These calculated values have been blurred a little, so none is exact

Q: What does approximate DFT-HSE06 give for an Al(Ga)-O(i) pair in InGaZnO4 in P2/m (an ordered alloy)?
A: The E_bind (positive if bound) for Al(Ga)^× + O(i)′′ -> (Al(Ga)–O(i))′′ is 0.17 eV.

Task: estimate the approximate DFT-HSE06 result for a La(Al)-Zn(Al) pair in alpha-Al2O3.
Answer: E_bind (positive if bound) for La(Al)^× + Zn(Al)′ -> (La(Al)–Zn(Al))′ 0.31 eV

Task: estimate the approximate DFT-HSE06 result for an Al(Si)-H(i) pair in 3C-SiC.
Answer: E_bind (positive if bound) for Al(Si)′ + H(i)^• -> (Al(Si)–H(i))^× 0.95 eV

Q: What does approximate DFT-HSE06 give for a Ti(Hf)-F(i) pair in monoclinic HfO2 in P21/c (remark: the host may rearrange around Ti_Hf–F_i(0); Ti_Hf–F_i can rearrange into a lower defect; the host may rearrange around F_i(0); F_i can rearrange into a lower defect)?
A: The E_bind (positive if bound) for neutral defects is 0.25 eV.

Q: What does approximate DFT-HSE06 give for an Al(Si)-B(Si) pair in β-Si3N4?
A: The E_bind (positive if bound) for neutral defects is 0.52 eV.

Task: estimate the approximate DFT-HSE06 result for a C(O)-Ca(Ga) pair in β-Ga2O3 in C2/m.
Answer: E_bind (positive if bound) for C(O)^• + Ca(Ga)′ -> (C(O)–Ca(Ga))^× 0.44 eV

Task: estimate the approximate DFT-HSE06 result for a Si(Ga)-Zn(Ga) pair in GaAs.
Answer: E_bind (positive if bound) for p-type limit, EF = Ev 0.46 eV